According to ML-r2SCAN+rVV10 with HSE06 band edges, the SnSe2 monolayer/Bi(01-12) interface (remark: this method failed a lab check) has an electron barrier of 0.12 eV.
According to ML-r2SCAN+rVV10 with HSE06 band edges, the BiOBr monolayer/Ru(10-11) interface (remark: this method failed a lab check) has an electron barrier of -0.49 eV.
At the ML-r2SCAN+rVV10 with HSE06 band edges level, the ZrS2 monolayer/Cd(0001) interface (remark: this method failed a lab check) shows an electron barrier of 0.27 eV.
According to ML-r2SCAN+rVV10 with HSE06 band edges, the PbI2 monolayer/Cu(110) interface (remark: this method failed a lab check) has an electron barrier of -0.22 eV.